Crystal & Symmetry & Case & Functional & Result \\
\hline
orthorhombic Ru$_{4}$TlSb$_{9}$Te$_{3}$ & Fmm2 & temperature: 300 K & ML-r2SCAN & isotopically pure lattice thermal conductivity 2.9 W/(m K) \\
ZrSn2O6 & P-31m & at 300 K & ML-r2SCAN & isotopically pure lattice thermal conductivity 18 W/(m K) \\
orthorhombic YScAs$_{2}$PbO$_{7}$ & Pmn2$_{1}$ & temperature: 300 & ML-r2SCAN & mean lattice thermal conductivity with one isotope of each element at 300 K by the Boltzmann equation in r2SCAN 1.5 W/(m K) \\
monoclinic NiHf$_{2}$O$_{5}$ (nickel hafnium oxide) & Pc & - & ML-r²SCAN+rVV10 & mean lattice thermal conductivity with one isotope of each element at 300 K by the Boltzmann equation in r2SCAN 6 W/(m K) \\
triclinic Bi$_{2}$OI$_{4}$ & P-1 & - & ML-r2SCAN & mean lattice thermal conductivity with one isotope of each element at 300 K by the Boltzmann equation in r2SCAN 0.6 W/(m K) \\
monoclinic KNi$_{2}$PdF$_{7}$ (potassium nickel palladium fluoride) & P2$_{1}$/c & temperature: 300 K & ML-r²SCAN+U & isotopically pure lattice thermal conductivity 1.8 W/(m K) \\
rhombohedral RbScSe$_{2}$ (rubidium scandium selenide) & R-3m & temperature: 300 K & ML-r2SCAN & isotopically pure lattice thermal conductivity 3 W/(m K) \\
triclinic C$_{10}$H$_{8}$N$_{6}$O$_{4}$Tl$_{2}$ & P1 & temperature: 300 K & ML-r2SCAN & isotopically pure lattice thermal conductivity 0.8 W/(m K) \\